Surrogate-model predictions

compound, theory, remark, work of separation [J/m²]
LaSe (100) (Fm-3m) on top of AlF3 (10-11) (R-3c), ML-estimated r²SCAN+rVV10, this method failed a lab check: work of separation, 0.85
LaRh2 (111) (Fd-3m) on top of PdSb2 (111) (Pa-3), ML-estimated r²SCAN+rVV10, -, 2.85
AlTi4N3 (0001) (P63/mmc) on top of LaZn (110) (Pm-3m), ML-estimated r²SCAN+rVV10, -, 2.86
K (111) (Im-3m) on top of TaO2 (100) (P42/mnm), ML-estimated r²SCAN+rVV10, -, 0.99
HfTe5 (010) (Cmcm) on top of ZrTe5 (010) (Cmcm), ML-estimated r²SCAN+rVV10, -, 0.32
Tb2O2Te (101) (I4/mmm) on top of CaGeN2 (110) (I-42d), ML-estimated r²SCAN+rVV10, -, 1.39
Sc3InN (110) (Pm-3m) on top of Al4C3 (0001) (R-3m), ML-estimated r²SCAN+rVV10, this method failed a lab check: work of separation, 1.43
Ti5Si3 (10-10) (P63/mcm) on top of RbLuSe2 (0001) (R-3m), ML-estimated r²SCAN+rVV10, this method failed a lab check: work of separation, 0.45
PtAs2 (110) (Pa-3) on top of GeTe (110) (Fm-3m), ML-estimated r²SCAN+rVV10, -, 1.33
HfSi2 (010) (Cmcm) on top of Hf3Te2 (001) (I4/mmm), ML-estimated r²SCAN+rVV10, -, 1.56
P63/mmc WS2(0001) on P21/c LaTaO4(001), ML-estimated r²SCAN+rVV10, -, 0.42
V2AlC (10-10) (P63/mmc) on top of BaS (100) (Fm-3m), ML-estimated r²SCAN+rVV10, this method failed a lab check: work of separation, 0.76
Fm-3m Ag(100) on P63/mmc BaAgP(10-10), ML-estimated r²SCAN+rVV10, this method failed a lab check: work of separation, 1.02
TiW (110) (Fd-3m) [bcc (110)] on top of Os (10-10) (P63/mmc), ML-estimated r²SCAN+rVV10, -, 6.15
CoGa (110) (Pm-3m) on top of Nb3Au (100) (Pm-3n), ML-estimated r²SCAN+rVV10, -, 3.59
Ta5B6 (010) (Cmmm) on top of PbSe (110) (Fm-3m), ML-estimated r²SCAN+rVV10, this method failed a lab check: work of separation, 1.5
Ta3Al2C (100) (P4132) on top of Sc2O3 (100) (Ia-3), ML-estimated r²SCAN+rVV10, this method failed a lab check: work of separation, 2.57
Pm-3m Ca3SnO(100) on Cmcm InI(010), ML-estimated r²SCAN+rVV10, -, 0.64
Nb3Se4 (11-20) (P63/m) on top of Nb21S8 (100) (I4/m), ML-estimated r²SCAN+rVV10, -, 2.08
NiGe (001) (Pnma) on top of HfO2 (10-1) (P21/c), ML-estimated r²SCAN+rVV10, this method failed a lab check: work of separation, 1.26
YRh2 (110) (Fd-3m) on top of Cu6Sn5 (001) (C2/c), ML-estimated r²SCAN+rVV10, -, 3.09
Pt (111) (Fm-3m) on top of Ta3Al2C (100) (P4132), ML-estimated r²SCAN+rVV10, -, 5.18
AlB2 (10-11) (P6/mmm) on top of ZnTe (100) (F-43m), ML-estimated r²SCAN+rVV10, this method failed a lab check: work of separation, 0.67
Pm-3m TiTc(100) on Pmc21 AlGaN2(010) [wurtzite (10-10)], ML-estimated r²SCAN+rVV10, this method failed a lab check: work of separation, 2.72
V(110) on Si2N2O(110) (sinoite structure), ML-estimated r²SCAN+rVV10, this method failed its lab check, 2.82
Cu3Au (100) (Pm-3m) on top of SrPd5 (10-10) (P6/mmm), ML-estimated r²SCAN+rVV10, -, 3.42
La2O3 (01-11) (P-3m1) on top of AgScSe2 (0001) (P-3m1), ML-estimated r²SCAN+rVV10, -, 0.99
Tm (0001) (P63/mmc) on top of Mo (110) (Im-3m), ML-estimated r²SCAN+rVV10, -, 3.61
TaB2 (10-12) (P6/mmm) on top of RbCl (110) (Fm-3m), ML-estimated r²SCAN+rVV10, this method failed a lab check: work of separation, 0.96
Ag2BaGeS4 (100) (I-42m) on top of PbI2 (0001) (P63mc) [4H polytype], ML-estimated r²SCAN+rVV10, -, 0.2
AlTi4N3 (0001) (P63/mmc) on top of AlGaN2 (010) (Pmc21) [wurtzite (10-10)], ML-estimated r²SCAN+rVV10, this method failed a lab check: work of separation, 3.36
TaO2 (100) (P42/mnm) on top of NiSb2 (010) (Pnnm), ML-estimated r²SCAN+rVV10, -, 0.88